Q: What does ML-HSE06 with spin–orbit coupling give for the junction between SiGe (Ge content 40.625%) and SiGe (Ge content 6.25%) on a (001) Si0.28125Ge0.71875 substrate (remark: this method failed a lab check)?
A: The valence band discontinuity ΔE_v (positive if higher in Si0.59375Ge0.40625) is 0.2 eV.

Q: What does ML-HSE06 with spin–orbit coupling give for the junction between Al0.3125Ga0.6875As0.3125Sb0.6875 and AlSb on a (001) InP substrate (remark: this method failed a lab check)?
A: The valence band discontinuity ΔE_v (positive if higher in Al0.3125Ga0.6875As0.3125Sb0.6875) is 0.0 eV.

Task: estimate the ML-HSE06 with spin–orbit coupling result for the junction between InAlP (In content 18.75%) and AlAsP (P content 68.75%) on a (001) GaAs substrate (remark: this method failed a lab check).
Answer: valence band discontinuity ΔE_v (positive if higher in In0.1875Al0.8125P) -0.1 eV

Task: estimate the ML-HSE06 with spin–orbit coupling result for the junction between InAlSb (In content 37.5%) and In0.8125Ga0.1875As0.5Sb0.5 on a (110) GaSb substrate (remark: this method failed a lab check).
Answer: valence band discontinuity ΔE_v (positive if higher in In0.375Al0.625Sb) 0.1 eV

Task: estimate the ML-HSE06 with spin–orbit coupling result for the junction between SiGe (Ge content 28.125%) and SiGe (Ge content 96.875%) on a (001) InP substrate (remark: this method failed a lab check).
Answer: valence band discontinuity ΔE_v (positive if higher in Si0.71875Ge0.28125) -0.4 eV

Q: What does ML-HSE06 with spin–orbit coupling give for the junction between GaAsSb (Sb content 50%) and In0.4375Ga0.5625As0.0625P0.4375Sb0.5 on a (110) In0.49Ga0.51As substrate (remark: this method failed a lab check)?
A: The valence band discontinuity ΔE_v (positive if higher in GaAs0.5Sb0.5) is 0.0 eV.

Task: estimate the ML-HSE06 with spin–orbit coupling result for Al0.1875Ga0.8125N/In0.125Ga0.875N on ZnO(0001) (remark: this method failed a lab check).
Answer: valence band discontinuity ΔE_v (positive if higher in Al0.1875Ga0.8125N) -0.2 eV

Task: estimate the ML-HSE06 with spin–orbit coupling result for Zn0.1875Cd0.3125Mg0.5S/Cd0.125Mg0.875S on Si0.5Ge0.5(001) (remark: this method failed a lab check).
Answer: valence band discontinuity ΔE_v (positive if higher in Zn0.1875Cd0.3125Mg0.5S) 0.4 eV

Q: What does ML-HSE06 with spin–orbit coupling give for the junction between In0.5Ga0.5As0.9375Sb0.0625 and InGaSb (In content 12.5%) on a (110) GaP0.125Sb0.875 substrate (remark: this method failed a lab check)?
A: The valence band discontinuity ΔE_v (positive if higher in In0.5Ga0.5As0.9375Sb0.0625) is -0.6 eV.

Q: What does ML-HSE06 with spin–orbit coupling give for the junction between InGaSb (In content 25%) and AlGaAs (Al content 62.5%) on a (001) GaAs substrate (remark: this method failed a lab check)?
A: The valence band discontinuity ΔE_v (positive if higher in In0.25Ga0.75Sb) is 1.6 eV.

Q: What does ML-HSE06 with spin–orbit coupling give for Al0.3125Ga0.6875As/Si0.4375Ge0.5625 on GaAs(110) (remark: this method failed a lab check)?
A: The valence band discontinuity ΔE_v (positive if higher in Al0.3125Ga0.6875As) is -0.5 eV.

Task: estimate the ML-HSE06 with spin–orbit coupling result for Al0.0625Ga0.9375As/In0.5625Al0.4375As on GaAs(001) (remark: this method failed a lab check).
Answer: valence band discontinuity ΔE_v (positive if higher in Al0.0625Ga0.9375As) 0.0 eV

Q: What does ML-HSE06 with spin–orbit coupling give for In0.1875Al0.8125As/In0.125Al0.875As0.625P0.375 on In0.25Al0.75As(001) (remark: this method failed a lab check)?
A: The valence band discontinuity ΔE_v (positive if higher in In0.1875Al0.8125As) is 0.1 eV.

Q: What does ML-HSE06 with spin–orbit coupling give for the junction between SiGe (Ge content 68.75%) and MgS on a (001) Si0.03Ge0.97 substrate (remark: this method failed a lab check)?
A: The valence band discontinuity ΔE_v (positive if higher in Si0.3125Ge0.6875) is 2.5 eV.

Q: What does ML-HSE06 with spin–orbit coupling give for the junction between InAlP (In content 31.25%) and GeSn (Sn content 12.5%) on a (110) In0.25Ga0.75As substrate (remark: this method failed a lab check)?
A: The valence band discontinuity ΔE_v (positive if higher in In0.3125Al0.6875P) is -1.4 eV.

Q: What does ML-HSE06 with spin–orbit coupling give for In0.25Al0.75Sb/Al0.0625Ga0.9375As on Al0.5625Ga0.4375As(110) (remark: this method failed a lab check)?
A: The valence band discontinuity ΔE_v (positive if higher in In0.25Al0.75Sb) is 1.0 eV.

Q: What does ML-HSE06 with spin–orbit coupling give for the junction between InGaN (In content 18.75%) and AlGaN (Al content 68.75%) on a (0001) GaN substrate (remark: this method failed a lab check)?
A: The valence band discontinuity ΔE_v (positive if higher in In0.1875Ga0.8125N) is 0.6 eV.

Q: What does ML-HSE06 with spin–orbit coupling give for the junction between CdS and InGaP (In content 87.5%) on a (001) InP substrate (remark: this method failed a lab check)?
A: The valence band discontinuity ΔE_v (positive if higher in CdS) is -0.9 eV.

Task: estimate the ML-HSE06 with spin–orbit coupling result for Ge/Zn0.9375Cd0.0625Se on Si0.25Ge0.75(001) (remark: this method failed a lab check).
Answer: valence band discontinuity ΔE_v (positive if higher in Ge) 1.4 eV

Q: What does ML-HSE06 with spin–orbit coupling give for the junction between GaAsSb (Sb content 81.25%) and AlGaSb (Al content 18.75%) on a (110) InAs substrate (remark: this method failed a lab check)?
A: The valence band discontinuity ΔE_v (positive if higher in GaAs0.1875Sb0.8125) is 0.0 eV.

Q: What does ML-HSE06 with spin–orbit coupling give for Si0.96875Sn0.03125/Zn0.3125Cd0.625Mg0.0625S on Si0.5Ge0.5(001) (remark: this method failed a lab check)?
A: The valence band discontinuity ΔE_v (positive if higher in Si0.96875Sn0.03125) is 1.3 eV.

Task: estimate the ML-HSE06 with spin–orbit coupling result for the junction between InGaAs (In content 56.25%) and CdSSe (Se content 6.25%) on a (001) InP substrate (remark: this method failed a lab check).
Answer: valence band discontinuity ΔE_v (positive if higher in In0.5625Ga0.4375As) 1.3 eV

Q: What does ML-HSE06 with spin–orbit coupling give for the junction between ZnTe and In0.6875Ga0.3125As0.6875Sb0.3125 on a (001) GaSb substrate (remark: this method failed a lab check)?
A: The valence band discontinuity ΔE_v (positive if higher in ZnTe) is -0.4 eV.

Q: What does ML-HSE06 with spin–orbit coupling give for the junction between In0.5625Al0.4375As0.75Sb0.25 and AlGaSb (Al content 31.25%) on a (110) In0.375Al0.625Sb substrate (remark: this method failed a lab check)?
A: The valence band discontinuity ΔE_v (positive if higher in In0.5625Al0.4375As0.75Sb0.25) is -0.3 eV.